Estimates, from a fitted model

Columns: ML-estimated band gap [eV]; ML-estimated hardness H [GPa]; ML-estimated heat of formation [eV per atom]; ML-estimated volume per atom [Å³ per atom]
CdTe0.15PSe2.85 = 2.21 1.57 -0.39 25.2
GeS0.7Se0.3 = 1.45 1.36 -0.34 21.2
Na2MgP2O7 = 7.08 4.32 -2.73 12.09
K3B3P4S16 (C2/c) = 3.34 2.03 -0.71 23.3
ErKCs2Cl6 = 6.90 0.58 -2.51 33.8
LiCaBiF6 = 5.63 1.95 -3.13 13.12
Ba3Sb2S6.65O0.35 = 2.18 1.59 -1.44 28.4
Rb2TeF6 = 5.00 1.08 -2.57 18.12
RbCuBiSe3 = 0.64 1.02 -0.60 27.7
Bi2SeS2 = 0.56 1.24 -0.32 26.5
CuGa0.49In0.51Se2 = 1.28 2.72 -0.55 23.1
LiBiBaSe3 = 1.08 1.38 -1.27 27.9
GdBiW2O9 = 3.49 4.94 -2.40 13.88
Bi3InS6 (Pnnm) = 1.23 1.37 -0.41 24.6
Mg(InTe2)2 = 1.56 1.56 -0.59 34.4
CuB0.4Sc1.6O4 = 2.57 9.9 -2.86 10.81